Estimated by a model fitted to DFT

According to estimated r2SCAN+rVV10, rhombohedral Bi(0001) deposited on cubic AgBr(100) (remark: this method failed a lab check: work of separation) has a work of separation W_sep of 0.51 J m-2.
According to estimated r2SCAN+rVV10, cubic ScPd3(111) deposited on cubic SrTl(100) has a work of separation W_sep of 2.19 J m-2.
At the estimated r2SCAN+rVV10 level, Fd-3m LaMg2(111) on P63/mmc MoTe2(0001) (remark: this method failed a lab check: work of separation) shows a work of separation W_sep of 1.14 J m-2.
According to estimated r2SCAN+rVV10, cubic BaNbO3(110) deposited on tetragonal ScVO4(101) (remark: this method failed a lab check: work of separation) has a work of separation W_sep of 1.51 J m-2.
At the estimated r2SCAN+rVV10 level, hcp Er(10-10) deposited on orthorhombic Hf3AlN(021) shows a work of separation W_sep of 3.2 J m-2.
At the estimated r2SCAN+rVV10 level, I41/amd Mo2N(001) on P-62m TaN(10-10) shows a work of separation W_sep of 3.64 J m-2.
According to estimated r2SCAN+rVV10, trigonal MgCl2(0001) deposited on hexagonal MnTe(0001) has a work of separation W_sep of 0.11 J m-2.
At the estimated r2SCAN+rVV10 level, fluorite-type DyH2(111) deposited on 6H SiC(0001)A (remark: this method failed a lab check: work of separation) shows a work of separation W_sep of 3.09 J m-2.
According to estimated r2SCAN+rVV10, D8m V5Si3(101) deposited on cubic HoTl(111) has a work of separation W_sep of 2.95 J m-2.
At the estimated r2SCAN+rVV10 level, rhombohedral AlF3(01-12) deposited on orthorhombic GeSe(100) shows a work of separation W_sep of 0.22 J m-2.
According to estimated r2SCAN+rVV10, B2 TiRe(111) deposited on cubic Pd13Te3(111) has a work of separation W_sep of 5.16 J m-2.
According to estimated r2SCAN+rVV10, perovskite KMgH3(100) deposited on orthorhombic SrSnO3(010) has a work of separation W_sep of 1.21 J m-2.
According to estimated r2SCAN+rVV10, marcasite-type CuSe2(101) deposited on cubic NaF(100) (remark: this method failed a lab check: work of separation) has a work of separation W_sep of 0.25 J m-2.
According to estimated r2SCAN+rVV10, rock-salt TbAs(100) deposited on cubic LiBr(100) (remark: this method failed a lab check: work of separation) has a work of separation W_sep of 0.37 J m-2.
At the estimated r2SCAN+rVV10 level, cubic Co2MnSi(110) deposited on rhombohedral NdAlO3(10-14) (remark: this method failed a lab check: work of separation) shows a work of separation W_sep of 1.37 J m-2.
According to estimated r2SCAN+rVV10, R-3m HgIn(10-14) on Pnna SnWO4(010) (remark: this method failed a lab check: work of separation) has a work of separation W_sep of 0.54 J m-2.